Estimates, from a fitted model

Columns: ML-estimated Debye temperature [kelvin]; ML-estimated thermal conductivity [W m⁻¹ K⁻¹]
Mn2ZnP2 (P-3m1): 350 4.6
YFe2.6Al9.4: 530 9
As1.08Si0.15Ge0.85: 260 5.5
Mn4OPt2: 290 8.0
BrFe2Rh: 230 11
Sm0.09O1.91Sb: 330 2.1
HfTaTi: 170 16
Nb0.82Ge0.18: 340 13
AlAsRh5: 350 16
B3BaCu: 470 21
Pb0.2975Si0.0525Sn0.35In0.3Te: 160 0.57
Os0.72Ir0.28: 450 77
Si3NiPt (Cmmm): 380 38
B2ErIr: 390 11
Pt5Si: 230 17
CaIrPb: 190 12